Q: What does ML-r2SCAN+rVV10 give for In(001) grown on Cu2ZnGeTe4(001) (remark: this method failed a lab check)?
A: The work of separation is 0.96 J m-2.

Q: What does ML-GGA-PBEsol give for TbRh3Ge [Pm-3m, #221]?
A: The incompressibility is 188 GPa.

Task: estimate the ML-r2SCAN meta-GGA result for Y11Mg2NbCo7B16C2 [P-1, #2].
Answer: heat of formation -0.50 eV atom⁻¹

Q: What does ML-r2SCAN meta-GGA give for P3NiB3 [Cmcm, #63]?
A: The ρ(300 K) is 28.4 uOhm cm.

Q: What does ML-r2SCAN+rVV10 give for the HgMg2F6 (0001) surface [P3112, #151]?
A: The IP is 8.79 eV.

Q: What does ML-r2SCAN meta-GGA give for GaCu8Ge6Pd12 [Pnma, #62]?
A: The free-carrier plasma frequency is 4.03 eV.

Task: estimate the ML-r2SCAN meta-GGA result for YScSb2O8 [P21/m, #11].
Answer: incompressibility 163 GPa

Task: estimate the ML-r2SCAN meta-GGA result for Sr2Pd4Al3 [P-1].
Answer: heat of formation -0.76 eV atom⁻¹

Task: estimate the ML-HSE06 with spin–orbit coupling result for the interface of Zn0.3125Cd0.6875Te with MgSe0.25Te0.75 on CdTe(110) (remark: this method failed a lab check).
Answer: CBM of MgSe0.25Te0.75 relative to Zn0.3125Cd0.6875Te 0.59 eV

Q: What does ML-r2SCAN+rVV10 give for the neutral point defect Vac(Pb) in Pb3Zn7Cl16 [P-1, #2] (Pb-rich)?
A: The E_form is 1.96 eV.

Task: estimate the ML-r2SCAN meta-GGA result for a (101) slab of hocartite (Ag2FeSnS4).
Answer: surface energy 0.45 J m-2

Task: estimate the ML-HSE06 hybrid DFT result for the point defect B(Ge) in PdGeS3 [C2/m, #12] (remark: further charges may be stable).
Answer: (0/-) acceptor level above the valence band 0.49 eV